Task: estimate the ML-DFT-r2SCAN result for Ga3AuCa2 in Cm, No. 8.
Answer: shear modulus 37.3 GPa

Q: What does ML-DFT-r2SCAN give for TiHg2PPt7Rh3 in I-4m2, No. 119?
A: The estimated band gap is 0.00 eV.

Task: estimate the ML-DFT-HSE06 result for Ba4OCl6 in P63mc, No. 186.
Answer: electronic permittivity 2.91

Task: estimate the ML-DFT-r2SCAN result for Cs2Hf3O8 in Immm, No. 71.
Answer: estimated band gap 2.71 eV

Task: estimate the ML-r²SCAN+rVV10 result for amorphous Zr73Ba13Ta10Hf4 oxide (remark: a learned potential made the glass).
Answer: Young's modulus 112 GPa

Task: estimate the ML-DFT-r2SCAN result for PtSi on amorphous HfO2 (remark: a learned potential made the glass; this method failed a lab check).
Answer: effective work function 4.15 eV

Task: estimate the ML-r²SCAN+rVV10 with HSE06 band edges result for Pm-3n W(111) on R-3m Bi2Te2S(0001) (remark: this method failed a lab check).
Answer: electron barrier -0.58 eV

Task: estimate the ML-r²SCAN+rVV10 result for the (001) surface of Sr3Ca2Ru6Rh4 in I4/mcm.
Answer: work function 2.36 eV